Crystal  Space group  Method  Elastic constant C33 [GPa]
Ba6PdPt  No. 163  ML-DFT (r2SCAN)  27
ScMg2Pd5  No. 139  ML-DFT (r2SCAN)  162
Sr3Ag2S4  No. 12  ML-r2SCAN+rVV10  91
CaZnY3  No. 127  ML-DFT (r2SCAN)  70
BaHfIn2  R-3m  ML-r2SCAN+rVV10  80
GeNi3Cu2  No. 191  ML-DFT (r2SCAN)  298
KDyTe2  No. 166  ML-r2SCAN+rVV10  55
Ca4PdRh2  No. 166  ML-DFT (r2SCAN)  76
BeAlB4  P6/mmm  ML-DFT (r2SCAN)  375
SrNiAl2  No. 123  ML-DFT (r2SCAN)  87
Ca12Zn5Mg  No. 71  ML-DFT (r2SCAN)  40
Ni3Rh2Pt  No. 123  ML-DFT (r2SCAN)  306